Estimates for ideal, clean interfaces

We ran ML-r²SCAN+rVV10 on Fe (110) (Im-3m) grown on BiPO4 (0001) (P3121) (remark: this method failed a lab check: work of separation) and found that its work of separation is 1.27 J/m².